Surrogate-model predictions

Within estimated HSE06, a complex of Ca replacing an Al atom and a Co_i interstitial in wurtzite AlN (remark: shallow levels aren't counted) is found to have a 0/-1 level, VBM-referenced of 5.03 eV.
The Ca-on-Zr substitution paired with the Zr vacancy at nearest-neighbour distance in zircon-type ZrSiO4 was studied in ML-estimated HSE06, where its binding energy (positive if they attract) (Fermi level at the valence band's top) equals 0.07 eV.
C occupying one Si site next to the Bi_C substitutional defect in 3C-SiC was studied in ML-estimated HSE06, where its stabilization energy of the pair in Bi_C(0) + C_Si(0) → Bi_C–C_Si(0) equals 2 eV.
Mn on Ga's site next to interstitial Mn in β-Ga2O3 was studied in ML-estimated HSE06, where its binding energy (positive if they attract) (Fermi level at the host's own trapped hole's level) equals -1.19 eV.
Within ML-estimated HSE06, a complex of F occupying one P site and a vacant In site at nearest-neighbour separation in zinc-blende InP is found to have a binding energy (positive if they attract) (F_P(+1) + v_In(-2) → F_P–v_In(-1)) of 2.87 eV.
Within ML-HSE06, the -1 state of the interstitial B atom in monoclinic ZrO2 is found to have a long-range migration barrier of 1.83 eV.
Within ML-predicted HSE06, Ag in place of one Si atom next to a K atom occupying a Si site in Si-I is found to have a defect-pair binding energy for Ag_Si(0) + K_Si(+1) → Ag_Si–K_Si(+1) of 2.34 eV.
The 1NN complex of interstitial N with substitutional Cl on the O site in tetragonal SrTiO3 (I4/mcm) was studied in ML-estimated HSE06 (remark: shallow levels aren't counted), where its (+4/+3) level measured from the valence band maximum equals 0.83 eV.
The F_i defect adjacent to the C_O substitutional defect in hexagonal La2O3 was studied in estimated HSE06, where its binding energy associated with C_O(-2) + F_i(-1) → C_O–F_i(-3) equals -0.03 eV.
A nearest-neighbor pair of a Co interstitial and a Mn_Mg substitution in MgO (Fm-3m) was studied in ML-estimated HSE06, where its charge-neutral pair binding energy equals 1.01 eV.
Within ML-predicted HSE, vanadium at an interstitial site paired with phosphorus incorporated on the hafnium sublattice in zircon-type HfSiO4 is found to have a binding energy (positive if they attract) (Fermi level at the valence band's top) of 0.13 eV.
A complex of the Cu_i defect and substitutional Ta on the Hf site at nearest-neighbour separation in HfZrO4 (Pc) (an ordered alloy) was studied in ML-HSE06, where its stabilization energy of the pair in Ta_Hf(-2) + Cu_i(-1) → Ta_Hf–Cu_i(-3) equals 0.73 eV.